Estimates for ideal, clean interfaces

Q: What does ML-predicted r²SCAN+rVV10 give for the cubic HfC(100)/cubic RhSi(111) interface?
A: The ideal work of separation is 3.21 J/m².

Q: What does ML-predicted r²SCAN+rVV10 give for the cubic RbCaF3(100)/tetragonal SrO2(001) interface?
A: The ideal work of separation is 0.45 J/m².

Task: estimate the ML-predicted r²SCAN+rVV10 result for the hexagonal SrCuAs(11-20)/rhombohedral KSmS2(0001) interface.
Answer: ideal work of separation 0.56 J/m²

Task: estimate the ML-predicted r²SCAN+rVV10 result for P6/mmm VB2(10-12) on P6/mmm YSi2(11-20).
Answer: ideal work of separation 2.61 J/m²

Task: estimate the ML-predicted r²SCAN+rVV10 result for the orthorhombic La2TiO5(100)/orthorhombic LaRhO3(100) interface.
Answer: ideal work of separation 2.06 J/m²

Q: What does ML-predicted r²SCAN+rVV10 give for MgF2(100) with a Cu3Au(111) overlayer (remark: this method failed a lab check: a work of adhesion's change between two substrates)?
A: The ideal work of separation is 0.42 J/m².

Task: estimate the ML-predicted r²SCAN+rVV10 result for the cubic CsPbCl3(110)/tetragonal CuInS2(110) interface.
Answer: ideal work of separation 0.41 J/m²

Task: estimate the ML-predicted r²SCAN+rVV10 result for the rhombohedral InF3(0001)/rhombohedral GaF3(0001) interface.
Answer: ideal work of separation 1.72 J/m²

Task: estimate the ML-predicted r²SCAN+rVV10 result for the orthorhombic Ti6Ge5(110)/hexagonal Hf(10-10) interface.
Answer: ideal work of separation 3.98 J/m²

Task: estimate the ML-predicted r²SCAN+rVV10 result for the cubic BAs(110)/orthorhombic AgCd2GaS4(100) interface.
Answer: ideal work of separation 0.7 J/m²

Task: estimate the ML-predicted r²SCAN+rVV10 result for Pm-3m PrMg(110) on P4/mmm TiAl(101).
Answer: ideal work of separation 2.23 J/m²

Q: What does ML-predicted r²SCAN+rVV10 give for the hexagonal WSe2(0001)/cubic ThO2(111) interface?
A: The ideal work of separation is 0.41 J/m².

Q: What does ML-predicted r²SCAN+rVV10 give for the orthorhombic Co2Si(100)/tetragonal Ti5Se4(110) interface?
A: The ideal work of separation is 2.95 J/m².

Task: estimate the ML-predicted r²SCAN+rVV10 result for the cubic YB6(110)/tetragonal Sr2Nb5O9(001) interface.
Answer: ideal work of separation 1.67 J/m²

Q: What does ML-predicted r²SCAN+rVV10 give for the cubic LaPb3(100)/trigonal CaMg2N2(10-11) interface (remark: this method failed a lab check: work of separation)?
A: The ideal work of separation is 0.97 J/m².

Task: estimate the ML-predicted r²SCAN+rVV10 result for the cubic LaZn(110)/hexagonal ZrB2(10-11) interface.
Answer: ideal work of separation 2.75 J/m²

Q: What does ML-predicted r²SCAN+rVV10 give for the tetragonal Hf2Ge(101)/orthorhombic MoO3(100) interface (remark: this method failed a lab check: work of separation)?
A: The ideal work of separation is 3.26 J/m².

Q: What does ML-predicted r²SCAN+rVV10 give for I4/m Nb5Te4(100) on Pm-3m SrMnO3(110) (remark: this method failed a lab check: work of separation)?
A: The ideal work of separation is 1.22 J/m².

Task: estimate the ML-predicted r²SCAN+rVV10 result for Fm-3m RaF2(111) on R-3 CaPtF6(01-12).
Answer: ideal work of separation 2.13 J/m²

Task: estimate the ML-predicted r²SCAN+rVV10 result for the hexagonal Co(0001)/orthorhombic Ca3VN3(001) interface (remark: this method failed a lab check: work of separation).
Answer: ideal work of separation 1.92 J/m²

Q: What does ML-predicted r²SCAN+rVV10 give for P63/mcm Zr5Ge3(10-10) on Fm-3m Ir2P(110)?
A: The ideal work of separation is 4.39 J/m².

Q: What does ML-predicted r²SCAN+rVV10 give for Pnma SrNbO3(100) on P-3m1 Sm2O2Se(01-11) (remark: this method failed a lab check: work of separation)?
A: The ideal work of separation is 1.86 J/m².

Task: estimate the ML-predicted r²SCAN+rVV10 result for I-42m Cu2CdGeSe4(001) on I4/mmm Ba2ZrO4(001).
Answer: ideal work of separation 0.76 J/m²

Q: What does ML-predicted r²SCAN+rVV10 give for the orthorhombic PtO2(010)/cubic MnS(100) interface?
A: The ideal work of separation is 1.63 J/m².